Estimated by a model fitted to DFT

We ran ML-predicted HSE06 on the P-vacancy pair (P(Si)–V(C)) in 4H-SiC (P63mc, No. 186) and found that its binding energy (positive if they attract) (P_Si(+1) + v_C(-1) → P_Si–v_C(0)) is 1.98 eV.

We ran ML-estimated HSE06 on Si on N's site next to a vacancy of Al in wurtzite AlN (P63mc) and found that its binding energy (positive if they attract) (between neutral defects) is 5.45 eV.

When the Ba-Sn pair (Ba(Hf)–Sn(Hf)) in polar orthorhombic HfO2 (Pca21, No. 29) is calculated with surrogate HSE06, the binding energy (positive if they attract) (between neutral defects) is 0.59 eV.

We ran ML-predicted HSE06 on the Ca-Ca pair (Ca(Hf)–Ca(Hf)) in hafnium zirconium oxide (HfZrO4) (Pc, No. 7) (long-range-ordered alloy) and found that its binding energy (positive if they attract) (Ca_Hf(0) + Ca_Hf(0) + h⁺ → Ca_Hf–Ca_Hf(+1)) is 0.84 eV.

We ran ML-HSE06 on the Zn-Li pair (Zn(Al)–Li(i)) in alpha-Al2O3 (R-3c, No. 167) and found that its binding energy (positive if they attract) (between neutral defects) is 7.76 eV.

We ran surrogate HSE06 on the K-Ti pair (K(Mg)–Ti(Mg)) in magnesium oxide (MgO) (Fm-3m, No. 225) and found that its binding energy (positive if they attract) (between neutral defects) is 4.8 eV.

When In on Ga's site next to Sn on Ga's site in zinc-blende GaAs (F-43m) is calculated with estimated HSE06, the binding energy (positive if they attract) (In_Ga(0) + Sn_Ga(+1) → In_Ga–Sn_Ga(+1)) is -0.02 eV.

We ran ML-HSE06 on Al on Ge's site next to O on Ge's site in diamond-cubic Ge (Fd-3m) and found that its binding energy (positive if they attract) (Fermi level at the conduction band's bottom) is 1.12 eV.